At the ML-r²SCAN level, orthorhombic AuPb3Ni2Co3Zn [Imma, orthorhombic] shows a shear sound velocity of 1.71 km/s.
According to ML-r²SCAN, hexagonal Bi2MoIn6 [P-62m, hexagonal] has a shear sound velocity of 1.30 km/s.